K₆Si₁₀O₂₃ (R3m) was studied in ML-HSE06, where its estimated band gap equals 6.18 eV.
Within ML-HSE06, Sr2ClBr3 (P-3m1) is found to have an estimated band gap of 5.77 eV.
BCr₂ (I4/mmm) was studied in ML-HSE06, where its estimated band gap equals 0.00 eV.
Na4In2Te3Pb4Se9 (P1) was studied in ML-HSE06, where its estimated band gap equals 1.14 eV.
Within ML-HSE06, Fe₇ZnSi₄O₁₆ (P2₁/c) is found to have an estimated band gap of 2.76 eV.
Within ML-GW (G₀W₀@r2SCAN), Sr2Br3(BF4)F18 (R3) is found to have an estimated band gap of 8.57 eV.
Cd₃SiHg₆Sb₄Te₁₃Se₃ (C2/m) was studied in ML-HSEsol, where its estimated band gap equals 0.79 eV.
Within ML-HSE06, Ni₁₂FeHf₃ (P4/mmm) is found to have an estimated band gap of 0.00 eV.
Within ML-HSE06+D3, TeSO4 (P42/n) is found to have an estimated band gap of 4.58 eV.
Li2Ca3Zn2P4 (P-3m1) was studied in ML-HSE06, where its estimated band gap equals 1.34 eV.
Within ML-HSE06, SmTm3Lu4O16 (P-42m) (remark: 4f levels left out) is found to have an estimated band gap of 5.50 eV.
Within ML-HSE06, KMg7Se7Cl (P-4) is found to have an estimated band gap of 3.44 eV.